Approximate values from a learned model for real and hypothetical materials (not calculations)

magnesium gallium tantalum oxide Mg2GaTaO6 in Fm-3m, #225 by ML-r²SCAN → ion-clamped dielectric constant (r²SCAN) 4.20
Ag2BrHgI3 in Cm, #8 by ML-HSE06 → electronic dielectric constant 4.70